Machine-learning estimates for known or invented materials (not calculations)

| Formula | Method | Remark | Result |
|---|---|---|---|
| δ-NbN(100)/cubic AlP(110) interface | ML-r2SCAN+rVV10 | this method failed a lab check | work of separation 1.20 J m-2 |
| monolayer MoS2 contacted by Mg(10-10) | ML-r2SCAN+rVV10 with HSE06 band edges | this method failed a lab check | n-type SBH 0.35 eV |